Approximate values: calculated results with some random noise added.

The approximate HSE06 data give the (+3/+2) defect level below the bottom of the conduction band for a vacancy of Al next to a vacancy of N in wurtzite AlN (P63mc) as about 5.39 eV.
Note on C on O's site next to a vacancy of O in HfZrO4 (Pc, an ordered alloy): (+3/+2) defect level above the top of the valence band with approximate PBE0 is about 3.31 eV.
When a-Ti$_{0.50}$Si$_{0.50}$/Si contact sample #3 with Si-site Ga in the film (site #1, neighbors 4 × Ti, 3 × Si) is treated with approximate r2SCAN (VASP, relaxed, cutoff ev: 500, datasets: semicore), the segregation energy with respect to a bulk site is -0.71 eV.
What does approximate HSE06 give for the E$_{bind}$ (positive means attraction) for neutral defects of La on Hf's site next to Sr on Hf's site in HfZrO4 (Pc, an ordered alloy)? 0.10 eV.
Note that the approximate r2SCAN E$_{rel}$ (lowest found at r = 4.47 Å, q = -2, zero at the nearest pair) for a complex of a lanthanum atom occupying a hafnium lattice site and a nitrogen atom occupying an oxygen lattice site ($\mathrm{La_{Hf}}$–$\mathrm{N_{O}}$) in ferroelectric orthorhombic hafnium dioxide is about -0.3 eV.
Approximate r2SCAN predicts the migration barrier for 3D diffusion for $\mathrm{Sn_{i}}$ diffusion in zinc-blende gallium(III) arsenide (q=+2) to be 1.24 eV.
As for a complex of an aluminum atom occupying a hafnium lattice site and a lanthanum atom occupying a hafnium lattice site ($\mathrm{Al_{Hf}}$–$\mathrm{La_{Hf}}$) in HZO (Pc, no. 7, atomically ordered alloy), the metastable (-1/-2) defect level above the top of the valence band with approximate r2SCAN comes out at about 1.19 eV.
